Machine-learning estimates (not simulated directly):

K3Ca4CdTe2F21 (space group P-421m) / ML-r2SCAN shifted to the HSE06 gap / constringence 50.6